Predictions of a model fitted to DFT:

[ML-r2SCAN+U and HSE06] Cs3KDy4Cu24O32 in Pm-3: static k value = 11.6